Estimated by a model fitted to DFT

- F-43m InP(110) on R-3c Al2O3(0001): ML-r²SCAN+rVV10 interface separation energy 0.8 J m⁻²
- C2/m CoGe(001) with a Pm-3m VIr<sub>3</sub>(110) overlayer: ML-r²SCAN+rVV10 interface separation energy 4.63 J m⁻²
- Pnma NiSi(001) with a P4/mmm CuAu(001) overlayer: ML-r²SCAN+rVV10 interface separation energy 3.66 J m⁻²
- Ir(001) in contact with Nb-ended Nb<sub>2</sub>AlC(0001) (211 MAX structure): ML-r²SCAN+rVV10 (remark: this method has passed no lab check, and failed one on pairs that react) work of interfacial separation per unit area 7.04 J m⁻²
- P2<sub>1</sub>/c As<sub>2</sub>Se<sub>3</sub>(010) with a Pa-3 PdAs<sub>2</sub>(110) overlayer: ML-r²SCAN+rVV10 (remark: this method failed a lab check: work of separation) interface separation energy 0.53 J m⁻²
- Cmc2<sub>1</sub> Si<sub>2</sub>N<sub>2</sub>O(110) with an Im-3m V(110) overlayer: ML-r²SCAN+rVV10 (remark: this method failed a lab check: work of separation) interface separation energy 2.85 J m⁻²
- Im-3m Cs(110) with a Cmmm Ta<sub>5</sub>B<sub>6</sub>(010) overlayer: ML-r²SCAN+rVV10 interface separation energy 1.01 J m⁻²
- Pm-3m BaNbO3(110) on Pm-3m NiAl(110): ML-r²SCAN+rVV10 interface separation energy 1.47 J m⁻²
- R-3 CaPdF<sub>6</sub>(01-12) with a P-6m2 WC(10-10) overlayer: ML-r²SCAN+rVV10 (remark: this method failed a lab check: work of separation) interface separation energy 0.97 J m⁻²
- I4<sub>1</sub>/a SrMoO<sub>4</sub>(001) with a Fd-3m YIr<sub>2</sub>(100) overlayer: ML-r²SCAN+rVV10 (remark: this method failed a lab check: work of separation) interface separation energy 1.75 J m⁻²
- P6<sub>3</sub>mc GaN(0001)A with a F-43m InAs(110) overlayer: ML-r²SCAN+rVV10 interface separation energy 1.31 J m⁻²
- P-3m1 ZrTe2(0001) on P63/mmc Ti(0001): ML-r²SCAN+rVV10 interface separation energy 1.95 J m⁻²
- Fm-3m Co(111) on Pm-3m FeRh(110): ML-r²SCAN+rVV10 interface separation energy 4.78 J m⁻²
- I4/m Ba2CaWO6(001) on I4/mmm Sr2ZnN2(001): ML-r²SCAN+rVV10 interface separation energy 1.1 J m⁻²
- CoAl(110) in contact with CaZrO<sub>3</sub>(001) (orthorhombic perovskite structure): ML-r²SCAN+rVV10 (remark: this method failed a lab check: a work of adhesion's change between two substrates) work of interfacial separation per unit area 1.39 J m⁻²
- Fm-3m LaBi(100) with a P6<sub>3</sub>/m Nb<sub>3</sub>S<sub>4</sub>(10-10) overlayer: ML-r²SCAN+rVV10 interface separation energy 1.3 J m⁻²